# Predictions of a model fitted to DFT for possibly hypothetical materials

[ML-r2SCAN] (110)-oriented Sc₃AsSe₃ surface (P4₁): surface energy = 0.58 J/m2